# Estimates from a network trained on simulations for known or invented materials

Cs2GeF6 [P-3m1], O on F's site, in the growth that favours it most | ML-r2SCAN with HSE06 band edges (remark: further charges may be stable) | defect formation energy E^f for a mid-gap Fermi level 1.68 eV
zinc silicate-IV, Si-site Ga | an ML model of the study of a defect (r2SCAN, against HSE06's band edges) (remark: further charges may be stable) | defect formation energy (DFE) with EF at the center of the band gap, under defect-favoring growth conditions 1.67 eV